Estimates, from a fitted model

# ML-estimated Debye temperature [K]; ML-estimated enthalpy of formation ΔH_f [eV per atom]
TbRu2SiC 357 -0.65
SrWZr 191 0.10
Ba0.89Ir4P8.4Zr3.6 369 -1.08
Ta3Cu4 316 0.01
NaAsS 234 -0.73
Si3Cd4O4 321 -1.51
Mg2Rh9Y [#194] 328 -0.32
Rh2MnSi [Fm-3m] 352 -0.71
NdTePd 195 -1.23
NdZnCu4 287 -0.22
HfRu2 311 -0.40
AlCrCo0.7Ni1.3 420 -0.28
GdH6Li3 538 -0.50
Pd(SiGe)2 357 -0.18
Cs3La2WO5F5 219 -3.21
ScNb2Al20 490 -0.24
ErPbCd2 177 -0.35
TlZnCl3 [#62] 156 -1.32
CaNd(NiSb)2 268 -0.86
Co2Mn4O 402 -0.53
AlSnMn2 [#47] 335 -0.16
Sr0.65Ba1.35CoO2Cu2S2 [#139] 261 -1.60
La6Eu23As [#225] 124 -0.20
HfRh2 297 -0.74
Ge4Mn2O [#227] 341 -0.44
LuGaSi 323 -0.62
LaCrSb 226 -0.75
HfV2P4 492 -0.90
CaAs2Rh2 290 -0.82
MnGe3Rh 335 -0.32
Ni1.04Al0.0965Si1.8335 525 -0.35
VReSe4 208 -0.59